| crystal | symmetry | system | theory | remark | result |
|---|---|---|---|---|---|
| Na4SrLi4Ca3Cl16 | Imma | - | ML-HSE06 with spin-orbit coupling where it matters | - | average electron effective mass 0.54 mₑ |
| non-crystalline Ga18P16Te66 | - | - | ML-DFT (r2SCAN) | a learned potential made the glass | static k value 25.9 |
| Cs4Au7Sn2 (01-12) | #166 | - | ML-DFT (r2SCAN) | - | workfunction 2.56 eV |
| Y2Mn2O5 | Pnnm | interstitial Y, in the growth that favours it most | ML-r2SCAN with HSE06 band edges | further charges may be stable | midgap formation energy 3.95 eV |
| Ba6In2O8(O2) | Pm | - | ML-DFT (r2SCAN) | - | bulk modulus B 66 GPa |
| Y2PSe (101) | #141 | - | ML-r2SCAN+D4 | - | workfunction 2.64 eV |
| Si2Ni3O10 | P21/c | - | ML-r2SCAN+U+rVV10 | - | shear modulus 83 GPa |
| non-crystalline Zr0.71La0.29O1.855 | - | - | ML-r2SCAN+rVV10 | a learned potential made the glass | formation energy -3.71 eV/atom |
| Ca2BiTaO6 | #36 | for T = 300 K | ML-DFT (r2SCAN) | - | isotope-pure lattice thermal conductivity (LTC) 1.45 W m⁻¹ K⁻¹ |
| tetragonal Fe2B (001) covered by rhombohedral NaHoS2 (0001) | - | - | ML-r2SCAN+rVV10 | this method failed a lab check | work of separation 0.55 J m⁻² |
| non-crystalline Nb0.71Al0.29O2.21 | - | - | ML-r2SCAN with HSE06's shift | a learned potential made the glass; this method failed a lab check | predicted Tauc-plot optical bandgap 4.28 eV |
| Bi (0001) on top of BaWO4 (101) | - | - | ML-r2SCAN+rVV10 with HSE06 band edges | - | Schottky barrier to the conduction band 3.30 eV |
| Bi3Ti on amorphous SiO2 | - | - | ML-DFT (r2SCAN) | a learned potential made the glass | rigid work of separation 0.04 J m⁻² |
| V5RhPt4 | #123 | - | ML-DFT (r2SCAN) | - | E_form -0.58 eV/atom |
| Zn3(AsO4)2 | #14 | - | ML-r2SCAN+rVV10 | - | shear modulus 30.2 GPa |
| RaLi7P2RuO11 | #2 | - | ML-DFT (r2SCAN) | - | average electron effective mass 22.3 mₑ |